At the ML-r²SCAN level, tetragonal La16Cu2Zr3O40 (I4/m) shows a bulk modulus K of 142 GPa. According to ML-r²SCAN, monoclinic TiSb2O7 (C2/c) has an ion-clamped dielectric constant (r²SCAN) of 4.94. At the ML-HSE level, niobium replacing tungsten in hexagonal WS2 (P63/mmc) (remark: further charges may be stable) shows a (0/-) defect level above the top of the valence band of 0.10 eV. According to ML-HSE06, on the structure from r2SCAN+rVV10, rhombohedral ZnAlPSe (R3m) has an ε∞ (HSE06) of 6.62. According to ML-r²SCAN, monoclinic Y4O3Te2 (C2/m) has a shear modulus G of 38.9 GPa. According to an ML model of a dielectric-dependent hybrid + SOC, the Na0.5K0.5NbO3/PbSnO3 heterojunction (substrate: La0.5Y0.5Al0.25Lu0.75O3(001)) (remark: this method failed a lab check) has a valence band step from PbSnO3 to K0.5Na0.5NbO3 of -0.31 eV. At the ML-HSE level, cubic CuPd2S4 (Fd-3m) shows an estimated band gap of 0.00 eV. At the ML-r2SCAN+rVV10 level, monolayer arsenene on PtTe shows an unrelaxed work of separation W_sep of 0.32 J/m². At the ML-HSE level, amorphous As71La22Mg7 oxide (remark: a learned potential made the glass) shows an estimated electronic band gap taking tail states into account of 4.73 eV. At the ML-r2SCAN with HSE06 band edges level, molybdenum replacing copper in orthorhombic ErCuS2 (Pnma) (remark: further charges may be stable; 4f levels left out) shows a (+/0) defect level above the top of the valence band of 1.41 eV. According to ML-r2SCAN+rVV10 with HSE06 band edges, Re(0001) on CaTiO3(001) (orthorhombic perovskite structure) has an electron barrier height of 0.17 eV. According to ML-r²SCAN, monoclinic Pb4In4GeS12 (C2/m) has a mh* of 1.18 mₑ. According to ML-r2SCAN+rVV10, amorphous S94La6 oxide (remark: a learned potential made the glass) has an energy of formation from the elements of -1.79 eV/atom. At the ML-r2SCAN+rVV10 with HSE06 band edges level, monolayer MoTe2 on TaSe2 (remark: this method failed a lab check) shows an electron barrier height of 1.37 eV. At the ML model of the study of adsorption in HSE06+D4 (starting from r2SCAN's structures) level, the (11-21) face of trigonal Bi2CdO6 (P321) shows an energy change on oxygen adsorption using the HSE06 hybrid functional with Grimme's D4 dispersion of 2.85 eV. At the ML-r2SCAN with HSE06 band edges level, HfOs on H-terminated diamond(001) (remark: this method failed a lab check) shows an electron barrier height of 4.44 eV. According to ML-r2SCAN+rVV10, amorphous Zr78Pb22 oxide (remark: a learned potential made the glass) has an energy of formation from the elements of -3.27 eV/atom. At the ML-r2SCAN+rVV10 with HSE06 band edges level, a FeAl3Si2(001) contact on monoclinic HfO2(111), lattice match 2 (remark: this method failed a lab check) shows an electron barrier height of 1.06 eV. At the ML-r2SCAN+D3 level, a-Ge35Al14Sb5Se33Te13 (remark: a learned potential made the glass) shows an estimated Eg (without band tails) of 1.41 eV. According to ML-r²SCAN, MnFe4PtB2 (I4/mcm) has a plasma frequency of 3.54 eV. At the ML-r2SCAN+rVV10 level, the TaN(110)/monolayer SnO contact shows an unrelaxed work of separation W_sep of 1.92 J/m². At the ML-HSE level, phosphorus replacing tellurium in triclinic Sr2Te3 (P-1) (remark: further charges may be stable) shows a (+/0) defect level above the top of the valence band of 0.20 eV. According to ML-r2SCAN+rVV10 with HSE06 band edges, a film of TiAl(101) on spinel-type MgGa2O4(001) has an electron barrier height of 0.79 eV. According to ML-r2SCAN+rVV10, tetragonal BaGaAlO4 (P4/nbm) has a mh* of 2.77 mₑ. At the ML-r²SCAN level, a neutral vacancy on the indium sublattice in monoclinic In16CuAgO16 (C2/m) (In-rich) shows a formation enthalpy of 2.45 eV. At the ML-r²SCAN level, monoclinic Hf2Ta3Al3Ga25 (Cm) shows a plasma frequency of 3.24 eV. At the ML-HSE06 + SOC level, the CdSe0.875S0.125/CdTe0.3125Se0.6875 heterojunction (substrate: ZnTe(001)) (remark: this method failed a lab check) shows a valence band step from CdSe0.6875Te0.3125 to CdS0.125Se0.875 of -0.49 eV. At the ML-r²SCAN level, hexagonal Zr2Mn3Fe11Ge5 (P-6c2) shows a ΔHf of -0.19 eV/atom. According to ML-r2SCAN+rVV10, Si2CN4(100) on BaCeO3(010) (remark: this method failed a lab check) has a work of separation (WoS) of 1.65 J/m². According to ML-r²SCAN, the (0001) surface of Ni6MnGa (R-3m) has a γ_surf of 1.98 J/m². At the ML-r2SCAN with HSE06 band edges level, a BeCu contact on AlGaN2(000-1) (remark: this method failed a lab check) shows an electron barrier height of 2.03 eV. According to ML-HSE06 + SOC, the AlSb/InP heterojunction (substrate: InAs(001)) (remark: this method failed a lab check) has a valence band step from InP to AlSb of 0.50 eV.